1. Li4Hg(CN2)2(NH2) (space group Cmm2, orthorhombic): ML-HSE06 hybrid DFT estimated energy gap 2.37 eV
2. TlSb4O6Br (space group P6/mmm): ML-HSE06 hybrid DFT estimated energy gap 3.42 eV
3. Ge1 K2 Mg1 Te4 (space group Pca2_1, orthorhombic): ML-HSE06 hybrid DFT estimated energy gap 1.63 eV
4. LaAgZnAs2 (space group P3m1): ML-HSE06 hybrid DFT estimated energy gap 0.80 eV
5. Ba1 S5 Si2 (space group I-42m, tetragonal): ML-DD-RSH-CAM with spin-orbit coupling estimated energy gap 4.85 eV
6. S1 Sc4 Se1 Sn2 (space group P6_3/mmc, hexagonal): ML-HSE06 hybrid DFT estimated energy gap 0.00 eV
7. Ca7 Cl12 S1 (space group R-3, rhombohedral): ML-HSE06 hybrid DFT estimated energy gap 6.00 eV
8. Ni1 Pt12 Rh3 (space group P4/mmm, tetragonal): ML-HSE06 hybrid DFT estimated energy gap 0.00 eV
9. Ga1 Hg7 Mg6 Se7 Te7 (space group R3, rhombohedral): ML-HSEsol estimated energy gap 0.26 eV
10. Al2 H12 N2 Ni2 (space group P2_12_12_1, orthorhombic): ML-HSE06 hybrid DFT estimated energy gap 2.52 eV
11. MnY2IO8 (space group Cmmm): ML-HSE06 hybrid DFT estimated energy gap 2.69 eV
12. Fe1 Ru1 S3 (space group P6_3/mmc, hexagonal): ML-GW (G₀W₀@r2SCAN) estimated energy gap 0.18 eV
13. Cs1 O16 Rb1 Tl2 W4 (space group P-3m1, trigonal): ML-HSE06 hybrid DFT estimated energy gap 4.14 eV
14. LiGaSe2 (space group P3m1): ML-HSE06 hybrid DFT estimated energy gap 0.99 eV
15. Cs1 K3 S1 Se3 Tl4 (space group Cm, monoclinic): ML-HSE06 hybrid DFT estimated energy gap 1.87 eV
16. Ge1 Nb2 O10 Rb2 Sr2 (space group I4mm, tetragonal): ML-HSE06 hybrid DFT estimated energy gap 2.83 eV